Surrogate-model predictions

{"compound": "BeO", "system": "P_O–V_O complex [+1], wurtzite", "method": "ML-r2SCAN", "energy barrier for diffusion (excluding formation) [eV]": 3.04}
{"compound": "wurtzite GaN", "space_group": "P63mc", "system": "Al-on-Ga substitution and one Co atom in an interstitial position on neighbouring sites", "method": "ML-HSE06", "pair binding energy for a Fermi level at mid-gap [eV]": 0}
{"compound": "4H-SiC", "space_group": "P63mc", "system": "single F atom replacing C in the first coordination shell of the Cl_C substitutional defect", "method": "surrogate HSE06", "remark": "shallow levels aren't counted", "transition level above valence band (0/-1) [eV]": 2.91}
{"compound": "rutile SnO2", "space_group": "P42/mnm", "system": "Nb_Sn substitution paired with P on the O site", "method": "ML-estimated HSE06", "remark": "shallow levels aren't counted", "location of ε(+4/+2) above the valence band edge [eV]": 1.21}
{"compound": "α-quartz SiO2", "system": "Nb occupying one Si site and the C-on-Si substitution side by side", "method": "ML-HSE06", "remark": "shallow levels aren't counted", "E(-1/-2) − E_VBM [eV]": 7.66}
{"compound": "GaAs", "space_group": "F-43m", "system": "Na hopping via vacancies, zinc-blende, on Ga's site, paired with a vacancy of Ga, charge -5", "method": "estimated r2SCAN", "kinetic barrier to long-range diffusion [eV]": 2.11}
{"compound": "monoclinic ZrO2", "system": "S at a site normally held by O with Ba substituting for Zr as its nearest neighbour", "method": "ML-estimated HSE06", "binding energy (positive if they attract) (Ba_Zr(-2) + S_O(+2) → Ba_Zr–S_O(0)) [eV]": 1.77}
{"compound": "cubic In2O3", "system": "Y on the In site paired with Zn substituting for In", "method": "surrogate HSE06", "equilibrium binding energy at the host's own trapped hole's level [eV]": 0.15}
{"compound": "hafnon, HfSiO4", "system": "complex of B on the Si site and substitutional Re on the Si sublattice", "method": "ML-predicted HSE06", "binding energy evaluated at mid-gap [eV]": 0.46}
{"compound": "GeO2", "space_group": "P42/mnm", "system": "vanadium migration by the interstitial mechanism, rutile, charge +2", "method": "surrogate r2SCAN", "migration barrier [eV]": 1.06}
{"compound": "tungstenite (WS2)", "space_group": "P63/mmc", "system": "barium replacing a tungsten atom next to niobium substituting for tungsten", "method": "surrogate HSE06", "binding energy (positive if they attract) (Ba_W(0) + Nb_W(-1) → Ba_W–Nb_W(-1)) [eV]": 0.32}
{"compound": "HfZrO4", "space_group": "Pc", "system": "nearest-neighbour configuration of the V_Hf defect and one Ca atom in place of a host Zr atom, an ordered alloy", "method": "ML-HSE06", "binding energy for Ca_Zr(-2) + v_Hf(0) → Ca_Zr–v_Hf(-2) [eV]": 0.82}